# Output of a DFT surrogate for materials that may not exist (not first-principles results)

We ran ML-r2SCAN+rVV10 on a monoclinic BiVO4(010)/rhombohedral CaCN2(01-12) stack and found that its interface dipole potential step ΔV is 1.21 eV.